| Formula | Space group | System | Functional | Remark | Result |
|---|---|---|---|---|---|
| Ca<sub>4</sub>Mg<sub>3</sub>Ag | P4/mmm, no. 123 | (100)-oriented surface | ML-r²SCAN | - | specific surface energy 0.71 J/m2 |
| SrMg2I6 | P-31m | - | ML-r2SCAN+rVV10 | - | hole effective mass m<sub>h</sub>* 1.49 m0 |
| P4/mbm Nb3Si2(100) on Pna21 BeSiN2(010) | - | - | ML-r2SCAN+rVV10 | this method failed a lab check | work of separation W<sub>sep</sub> 2.42 J/m2 |
| Fm-3m HfO<sub>2</sub>(110) covered by I-4 Cu<sub>2</sub>ZnSnS<sub>4</sub>(001) | - | - | ML-r2SCAN+rVV10 | this method failed a lab check | work of separation W<sub>sep</sub> 1.24 J/m2 |